ML-DFT-r2SCAN gives TiCuZn4 (space group I4/mmm, no. 139) an intrinsic resistivity at 300 K of 17.6 μΩ cm.

ML-DFT-r2SCAN predicts that Mn16Te6PtRh7 (space group Pmmm, no. 47) has an intrinsic resistivity at 300 K of 79 μΩ cm.

ML-DFT-r2SCAN gives NiN (space group Cmcm, no. 63) an intrinsic resistivity at 300 K of 23.0 μΩ cm.

ML-DFT-r2SCAN predicts that Ga5Co4Se14 (space group P213) has an intrinsic resistivity at 300 K of 172 μΩ cm.

ML-PBEsol+SOC predicts that Rh2CuSr (space group Fm-3m, no. 225) has an intrinsic resistivity at 300 K of 27.5 μΩ cm.

ML-DFT-r2SCAN predicts that DyPdIn5 (space group P4/mmm) has an intrinsic resistivity at 300 K of 15.4 μΩ cm.

ML-DFT-r2SCAN predicts that monoclinic Pt3Si has an intrinsic resistivity at 300 K of 30.0 μΩ cm.

ML-PBEsol+SOC gives ZrAl3 (space group I4/mmm) an intrinsic resistivity at 300 K of 11.2 μΩ cm.